Estimated by a model fitted to DFT

Task: estimate the ML-predicted r²SCAN+rVV10 result for C2/m MgMoO4(110) on I4/mcm KInTe2(110).
Answer: work of separation 0.4 J/m²

Task: estimate the ML-predicted r²SCAN+rVV10 result for Pm-3m Sr3SnO(100) deposited on Pa-3 CuS2(100).
Answer: work of separation 2 J/m²

Q: What does ML-predicted r²SCAN+rVV10 give for R-3m RbSmS2(0001) deposited on R-3m Sb2Te2Se(0001)?
A: The work of separation is 0.3 J/m².

Task: estimate the ML-predicted r²SCAN+rVV10 result for Li(110)/tetragonal zirconia-structured HfO2(101) (remark: this method failed a lab check: a work of adhesion's change between two substrates).
Answer: work of separation 1.4 J/m²

Q: What does ML-predicted r²SCAN+rVV10 give for R-3m PtTe(0001) deposited on Fd-3m ScNi2(100)?
A: The work of separation is 2.2 J/m².

Q: What does ML-predicted r²SCAN+rVV10 give for I4/mmm K2HgO2(001) deposited on P-3m1 AgScSe2(10-14)?
A: The work of separation is 0.3 J/m².

Q: What does ML-predicted r²SCAN+rVV10 give for P63/mmc NiSb(0001) deposited on C2/c MgGeO3(11-1) (remark: this method failed a lab check: work of separation)?
A: The work of separation is 1.8 J/m².

Task: estimate the ML-predicted r²SCAN+rVV10 result for Pbam Ru5Si3(010) on Pm-3m YbHg(100).
Answer: work of separation 2.9 J/m²

Task: estimate the ML-predicted r²SCAN+rVV10 result for P63/mmc Zr(0001) deposited on Pnma TiSi(001).
Answer: work of separation 3.4 J/m²

Q: What does ML-predicted r²SCAN+rVV10 give for P6/mmm YSi2(11-20) deposited on Pm-3m FeCo(110)?
A: The work of separation is 3.2 J/m².

Q: What does ML-predicted r²SCAN+rVV10 give for P-3m1 ZrS2(0001) on P63/mmc BaAgSb(0001)?
A: The work of separation is 0.7 J/m².

Task: estimate the ML-predicted r²SCAN+rVV10 result for Ccce AuSn4(110) deposited on Pnnm CaCl2(100) (remark: this method failed a lab check: work of separation).
Answer: work of separation 0.2 J/m²

Task: estimate the ML-predicted r²SCAN+rVV10 result for R-3m GaGeTe(0001) deposited on R-3m BaSiF6(11-20).
Answer: work of separation 0.2 J/m²

Task: estimate the ML-predicted r²SCAN+rVV10 result for P4/nmm ZrS(001) deposited on I4/mmm WSi2(001).
Answer: work of separation 1.6 J/m²

Q: What does ML-predicted r²SCAN+rVV10 give for Pm-3m ZrRh3(111) on P-6m2 WN(10-10)?
A: The work of separation is 3 J/m².

Task: estimate the ML-predicted r²SCAN+rVV10 result for P63/mmc Be(10-10) deposited on I41/amd MoB(001).
Answer: work of separation 3.8 J/m²